# Estimates from a network trained on simulations (not calculations)

LuScGa6O12 (R3) was studied in ML-r²SCAN, where its compression modulus equals 206 GPa.